Ge2S3Cl2 (C2/m), (201) surface
functional: ML-r2SCAN+rVV10
ionization energy: 7.0 eV

CrTa6O16 (Pm), (001) surface
functional: ML-r2SCAN+U+rVV10
ionization energy: 5.4 eV